Predictions of a model fitted to DFT for real and hypothetical materials (not calculations):

ML-HSE06 with spin-orbit coupling where it matters, over all directions predicts that Mg3(PO4)2 (P21/c, No. 14) has a CBM effective mass of 0.48 mₑ.

ML-r²SCAN gives Ba8PdIn2 (C2/m, No. 12) a ΔH_f of -0.33 eV per atom.